Surrogate-model predictions

HfRu(100) on top of YbIn(111) was studied in ML-estimated r2SCAN+rVV10, where its work of separation W_sep equals 3.81 J/m².